Output of a DFT surrogate for materials that may not exist (not simulated directly).

## Ag1 Mg1 Y2 (space group Cmcm, #63)
ML-r2SCAN results
free-carrier plasma frequency: 2.83 eV

## Mg5 Ti3 (space group P4/mmm, #123)
ML-r2SCAN results
free-carrier plasma frequency: 3.31 eV

## Ba2 C1 Sb2 Sc2 (space group I4/mmm, #139)
ML-r2SCAN+rVV10 results
free-carrier plasma frequency: 0.87 eV

## Pd3Cu2Ga (space group P4/mmm)
ML-r2SCAN results
free-carrier plasma frequency: 5.67 eV